Compound & Functional & Remark & EWF [eV] \\
\hline
Bi3Pt in contact with a-ZrO2, with 7 interfacial O atoms per nm² & ML-DFT (r2SCAN) & a learned potential made the glass; this method failed a lab check & 5.06 \\